# Learned estimates of DFT results for real and hypothetical materials (not calculations)

compound, symmetry, functional, result
monoclinic V2Rh6Pt, C2/m, ML-r2SCAN meta-GGA, absorption cross section per unit volume of a small sphere in water from 700 to 1350 nm 1.88 μm²/μm³
hexagonal ClNb5Sc4, P6_3/mmc, ML-r2SCAN meta-GGA, S-wave velocity V_S 2.68 km/s